Properties predicted by machine learning for known or invented materials.

a-Zr<sub>0.57</sub>Ti<sub>0.28</sub>Ta<sub>0.15</sub>O<sub>2.075</sub> by ML-r2SCAN+rVV10 (remark: a learned potential made the glass) → Young's modulus 128 GPa
a-In<sub>23</sub>S<sub>47</sub>Sb<sub>16</sub>Se<sub>14</sub> by ML-r2SCAN+rVV10 (remark: a learned potential made the glass) → Young's modulus 30.5 GPa
a-Si<sub>0.74</sub>Mg<sub>0.26</sub>O<sub>x</sub>N<sub>y</sub> (N/(N+O) = 0.69) by ML-r2SCAN+rVV10 (remark: a learned potential made the glass) → Young's modulus 183 GPa
a-Si<sub>0.5</sub>B<sub>0.27</sub>Zr<sub>0.13</sub>Al<sub>0.1</sub>O<sub>1.815</sub> by ML-r2SCAN+rVV10 (remark: a learned potential made the glass) → Young's modulus 58 GPa
a-Zn<sub>0.57</sub>Zr<sub>0.43</sub>O<sub>1.43</sub> by ML-r2SCAN+rVV10 (remark: a learned potential made the glass) → Young's modulus 112 GPa
Ni<sub>44</sub>Si<sub>15</sub>Ta<sub>41</sub> metallic glass by ML-r²SCAN (remark: a learned potential made the glass; the modulus is about 15% above a fully relaxed glass's) → Young's modulus 166 GPa
a-Si<sub>0.37</sub>Al<sub>0.37</sub>B<sub>0.26</sub>O<sub>x</sub>N<sub>y</sub> (N/(N+O) = 0.24) by ML-r2SCAN+rVV10 (remark: a learned potential made the glass) → Young's modulus 111 GPa
La<sub>18</sub>Ni<sub>77</sub>Si<sub>5</sub> metallic glass by ML-r²SCAN (remark: a learned potential made the glass; the modulus is about 15% above a fully relaxed glass's) → Young's modulus 80 GPa
a-Si<sub>0.6</sub>Al<sub>0.31</sub>Y<sub>0.09</sub>O<sub>x</sub>N<sub>y</sub> (N/(N+O) = 0.15) by ML-r2SCAN+rVV10 (remark: a learned potential made the glass) → Young's modulus 109 GPa
amorphous Si69N25Cu6 by ML-r²SCAN (remark: a learned potential made the glass; the modulus is about 15% above a fully relaxed glass's) → Young's modulus 108 GPa
a-Ti<sub>0.89</sub>Mg<sub>0.11</sub>O<sub>1.89</sub> by ML-r2SCAN+rVV10 (remark: a learned potential made the glass) → Young's modulus 124 GPa
Co<sub>17</sub>Cu<sub>68</sub>P<sub>15</sub> metallic glass by ML-r²SCAN (remark: a learned potential made the glass; the modulus is about 15% above a fully relaxed glass's) → Young's modulus 97 GPa